Neural-network predictions for possibly hypothetical materials:

Crystal	Space group	Method	Static dielectric constant
Br2 Cl6 K6 Mg1	Fm-3m	ML-r2SCAN meta-GGA	5.05